Surrogate-model predictions

* film of AlN(10$\bar{1}$0) (P6$_{3}$mc) on ScNbO$_{4}$(010) (P2/c): ML-estimated r2SCAN+rVV10 work of separation 2.16 J/m2
* P4/mmm NbIr(101) on P-3m1 CaCd2Sb2(01-11): ML-estimated r2SCAN+rVV10 (remark: this method failed a lab check: work of separation) work of separation 1.84 J/m2
* P63/mmc ZrNi3(0001) on P6/mmm ZrB2(10-11): ML-estimated r2SCAN+rVV10 work of separation 4.06 J/m2
* film of LaPt$_{2}$(111) (Fd$\bar{3}$m) on PdCoO$_{2}$(0001) (R$\bar{3}$m): ML-estimated r2SCAN+rVV10 work of separation 4.82 J/m2
* film of Lu(10$\bar{1}$1) (P6$_{3}$/mmc) on HfB$_{2}$(10$\bar{1}$1) (P6/mmm): ML-estimated r2SCAN+rVV10 work of separation 3.34 J/m2
* film of Ti$_{3}$AlN(110) (Pm$\bar{3}$m) on BiInO$_{3}$(100) (Pna2$_{1}$): ML-estimated r2SCAN+rVV10 (remark: this method failed a lab check: work of separation) work of separation 4.14 J/m2
* film of AgScSe$_{2}$(10$\bar{1}$2) (P$\bar{3}$m1) on CaUO$_{4}$(01$\bar{1}$2) (R$\bar{3}$m): ML-estimated r2SCAN+rVV10 work of separation 0.8 J/m2
* film of TaRu(101) (P4/mmm) on Pd$_{2}$Si(11$\bar{2}$1) (P$\bar{6}$2m): ML-estimated r2SCAN+rVV10 work of separation 3.71 J/m2
* film of Hf(0001) (P6$_{3}$/mmc) on YNi$_{2}$(110) (Fd$\bar{3}$m): ML-estimated r2SCAN+rVV10 work of separation 4.03 J/m2
* I4/mcm Hf2Si(001) on P21/c TaON(11-1): ML-estimated r2SCAN+rVV10 (remark: this method failed a lab check: work of separation) work of separation 3.43 J/m2
* film of CaGe$_{2}$O$_{5}$(010) (P$\bar{1}$) on BN(0001) (P6$_{3}$/mmc): ML-estimated r2SCAN+rVV10 work of separation 0.27 J/m2
* film of Sr$_{3}$GeO(100) (Pnma) on GeTe(110) (Fm$\bar{3}$m): ML-estimated r2SCAN+rVV10 work of separation 1.32 J/m2
* film of ZrW$_{2}$(100) (Fd$\bar{3}$m) on W$_{2}$B(101) (I4/mcm): ML-estimated r2SCAN+rVV10 work of separation 5.36 J/m2
* P4/mmm FePd(101) on R-3m Bi(0001): ML-estimated r2SCAN+rVV10 work of separation 1.32 J/m2
* K(110) on TaN(11−20) (ε-TaN structure): ML-estimated r2SCAN+rVV10 (remark: this method has passed no lab check, and failed one on pairs that react) work of separation 1.09 J/m2
* film of Hf$_{3}$AlN(001) (Cmcm) on TiRe(110) (Pm$\bar{3}$m): ML-estimated r2SCAN+rVV10 work of separation 4.08 J/m2
* Pnma Sr2Ge(100) on Pcca BiGaO3(100): ML-estimated r2SCAN+rVV10 work of separation 1.5 J/m2
* film of K$_{2}$Se$_{3}$(110) (Cmc2$_{1}$) on LaVO$_{4}$(001) (P2$_{1}$/c): ML-estimated r2SCAN+rVV10 work of separation 0.55 J/m2
* film of LaCd(100) (Pm$\bar{3}$m) on Nb$_{2}$AlC(0001) (P6$_{3}$/mmc): ML-estimated r2SCAN+rVV10 work of separation 2.85 J/m2
* film of MoP$_{2}$(111) (Cmc2$_{1}$) on Gd$_{2}$BiO$_{2}$(001) (I4/mmm): ML-estimated r2SCAN+rVV10 work of separation 2.6 J/m2
* film of Pt$_{2}$Ge$_{3}$(201) (Pnma) on Mo$_{3}$Al$_{2}$C(100) (P4$_{1}$32): ML-estimated r2SCAN+rVV10 work of separation 3.09 J/m2
* film of NbSi$_{2}$(0001) (P6$_{2}$22) on Ac(111) (Fm$\bar{3}$m): ML-estimated r2SCAN+rVV10 work of separation 2.57 J/m2
* Pnnm Pd2B(101) on P63/mmc Hf(0001): ML-estimated r2SCAN+rVV10 work of separation 4.39 J/m2
* P6422 TaSi2(10-10) on P42/mnm SnO2(110): ML-estimated r2SCAN+rVV10 (remark: this method failed a lab check: work of separation) work of separation 2.48 J/m2
* film of Hf$_{3}$Si$_{2}$(111) (P4/mbm) on As$_{2}$Te$_{3}$(100) (C2/m): ML-estimated r2SCAN+rVV10 (remark: this method failed a lab check: work of separation) work of separation 2.29 J/m2
* Y(0001) on a NiSi(210) (MnP structure) substrate: ML-estimated r2SCAN+rVV10 (remark: this method has passed no lab check, and failed one on pairs that react) work of separation 3.32 J/m2
* film of BiOF(001) (P4/nmm) on ZnAl$_{2}$Se$_{4}$(001) (I$\bar{4}$): ML-estimated r2SCAN+rVV10 work of separation 0.6 J/m2
* film of NaF(100) (Fm$\bar{3}$m) on GeF$_{2}$(011) (P2$_{1}$2$_{1}$2$_{1}$): ML-estimated r2SCAN+rVV10 work of separation 0.38 J/m2
* film of ZrSi$_{2}$(001) (Cmcm) on NiSi$_{2}$(110) (Fm$\bar{3}$m): ML-estimated r2SCAN+rVV10 work of separation 2.13 J/m2
* film of Mo$_{2}$GaC(0001) (P6$_{3}$/mmc) on PbSe(100) (Fm$\bar{3}$m): ML-estimated r2SCAN+rVV10 (remark: this method failed a lab check: work of separation) work of separation 2.8 J/m2
* film of NdGa$_{2}$(0001) (P6/mmm) on Cs$_{2}$SnCl$_{6}$(111) (Fm$\bar{3}$m): ML-estimated r2SCAN+rVV10 (remark: this method failed a lab check: work of separation) work of separation 1.79 J/m2
* film of W$_{2}$C(101) (Pbcn) on BiPO$_{4}$(0001) (P3$_{1}$21): ML-estimated r2SCAN+rVV10 (remark: this method failed a lab check: work of separation) work of separation 2.25 J/m2